{"formula": "Ti3Pd4Co4", "sg": "Pm", "xc": "ML-DFT (r2SCAN)", "shear modulus [GPa]": 70}
{"formula": "V2Te3I4", "sg": "P-3m1", "xc": "ML-DFT (r2SCAN)", "shear modulus [GPa]": 7.6}
{"formula": "YB12", "sg": "Fm-3m", "xc": "ML-DFT (r2SCAN)", "shear modulus [GPa]": 212}
{"formula": "HoBi2O4I", "sg": "P4/mmm", "xc": "ML-DFT (r2SCAN)", "shear modulus [GPa]": 42.6}